{"formula": "57.8HfO2–20.5La2O3–21.7WO3 glass (mol%)", "xc": "ML-r²SCAN+rVV10", "remark": "a learned potential made the glass", "density [g/cm³]": 7.60}
{"formula": "CuAlTeSi", "sg": "Cc", "case": "(010) surface, from the bulk band edges", "xc": "ML-DFT-HSE06", "ionization potential [eV]": 5.18}
{"formula": "BiLi4Rb2Sb", "sg": "Pmm2, #25", "xc": "ML-r²SCAN+rVV10", "mean electron mass [electron masses]": 0.213}
{"formula": "PtCs8I6", "sg": "Fm-3m, #225", "case": "(2 1 1) surface plane", "xc": "ML-r²SCAN+rVV10", "surface energy [J/m²]": 0.23}